README: all listed values are machine-learned estimates of what the stated method would give and should not be cited as calculations or measurements. Some random noise has been added.

The minimum segregation energy (interface minus semiconductor interior, at the most favourable site) obtained with estimated r²SCAN for the Ta_i defect at the junction of GdSi$_2$ and Si (110) (remark: an idealized interface) is -3.0 eV.
For reference, the estimated r2SCAN+rVV10 interfacial work of separation for the Cu (111)/Si-terminated W$_5$Si$_3$ (110) stack with 1.3e15 atoms/cm² of Cl between the layers (remark: this method has passed no lab check, and failed one on pairs that react) is about 1.7 J/m2.
Based on estimated r²SCAN, the relaxed work of separation (cost per unit area of detaching the film, with the impurity on the more favourable face) for NiAl (110) deposited over 5.2e14 S atoms per square centimetre on WB (112) (remark: not checked against measurements) is estimated at 0.9 J/m2.
Estimated HSE06 puts the binding energy (positive if they attract) (between neutral defects) for the tungsten-sulfur pair (Wᵢ–S_{Ge}) in zinc blende SiGe (modeled as an ordered alloy) at 1.36 eV.
The estimated HSE06 data give the binding energy Eb for neutral defects (energy cost of separating the pair) for a Se–Ti defect pair (Se_{F}–Ti_{Ca}) in cubic CaF2 as 6.56 eV.
Turning to the hydrogen-cobalt pair (H_Ge–Co_i) in zinc-blende SiGe (an ordered alloy), the estimated HSE06 binding energy (positive if they attract) (between neutral defects) amounts to 3.49 eV.
The predicted segregation energy (energy change on moving the dopant from inside the semiconductor to its most stable interface site) for Sb occupying one Si site sitting between the a-Ga$_{0.9}$Al$_{0.1}$O$_{1.5}$ film and the Si (001) surface (remark: an idealized interface; a learned potential made the glass), using estimated r²SCAN, is about -0.59 eV.
The segregation energy (final minus initial energy as the dopant leaves the semiconductor interior for the best interface site) for the Be_Si substitutional defect in the interfacial region of TaSn$_2$/Si (001) (remark: an idealized interface), according to estimated r²SCAN, is -1.7 eV.
At the estimated r²SCAN level, the energy of segregation (dopant at the optimal interface site minus dopant in the semiconductor) for the Pd interstitial located at the SiGe (001)/LuSi boundary (remark: an idealized interface) is about -1.3 eV.
As for a pair made of a Sc interstitial and a W interstitial in Si, the pairing energy for neutral defects (energy cost of separating the pair) with estimated HSE06 comes out at 0.9 eV.
Checked the estimated r²SCAN segregation energy (minimum dopant energy over interface sites minus its energy within the semiconductor) for one Ru atom in an interstitial position at the plane of contact between VN and Si (111) (remark: an idealized interface) and got -0.05 eV.
Estimated r2SCAN+rVV10 | tetragonal zirconia-structured ZrO$_2$ (101) covered first with 1.1e15 B atoms per square centimetre and then with Pd (111) (remark: this method failed a lab check: a work of adhesion's change between two substrates) | relaxed separation energy per unit area | about 1.9 J/m2
If estimated HSE06 is used for Ag at an interstitial site attached to the Al4V cluster in Si (silicon) (remark: all defects neutral), the resulting incremental interstitial binding energy is 2.5 eV.
Estimated r²SCAN predicts the interface segregation energy (lowest-energy interface site minus semiconductor bulk site) for Be substituting for Ge at the boundary between Ge (001) and a film of a-La$_{0.6}$Al$_{0.4}$O$_{1.5}$ (remark: an idealized interface; a learned potential made the glass) to be about -1.31 eV.
For the complex formed by substitutional bismuth on the oxygen site and substitutional indium on the titanium site in rutile TiO2 (P42/mnm, no. 136), the estimated HSE06 binding energy (positive if they attract) (between neutral defects) is 1.86 eV.
Our estimated HSE06 estimate of the binding energy (positive if they attract) (between neutral defects) for Ga replacing Si paired with Sn replacing Si in zinc-blende SiGe (F4̄3m, ordered alloy phase) is 0.3 eV.
According to estimated HSE06, the binding energy of the complex (neutral defects, energy cost of separating the pair) for a Zr_i-N_O pair in ceria (CeO2) (Fm-3m, #225) equals 2.0 eV.
